Properties predicted by machine learning for possibly hypothetical materials.

When monoclinic KSbSe3 [#4] is calculated with ML-HSE06, the predicted band-gap energy is 1.78 eV.

We ran ML-PBEsol on the (10-14) facet of rhombohedral IrSc2TeY2 [#166] and found that its surface energy is 0.93 J/m^2.

We ran an ML model of the study of a defect (r2SCAN+rVV10, against HSE06's band edges) on a H_i center in orthorhombic Br2FNPr2 [#72] (remark: further charges may be stable) and found that its ΔEf of the defect at midgap under optimal growth conditions for its formation is 0.65 eV.

When a-SiO2/a-HfO2 (oxide layer: 75% Nd + 25% Pr) is calculated with ML-r²SCAN (remark: a learned potential made the glass; this method failed a lab check; the HfO2 is largely crystalline), the threshold voltage shift ΔVth is -0.590 V.